| formula | symmetry | method | result |
|---|---|---|---|
| Fe3CrO6 (iron chromium oxide) | Ia-3 | ML-r2SCAN+U | hole mass 4.7 m_e |
| amorphous silicon aluminum oxynitride (Si0.73Al0.27O0.992N0.582) | - | an ML model of a learned potential | density 2.70 g/cm³ |